Surrogate-model predictions

surrogate HSE06 gives a single Ag atom replacing Hf directly beside a single Cd atom replacing Hf in monoclinic HfO2 (P21/c) a charge-conserving binding energy for Ag_Hf(-2) + Cd_Hf(-2) → Ag_Hf–Cd_Hf(-4) of -0.39 eV.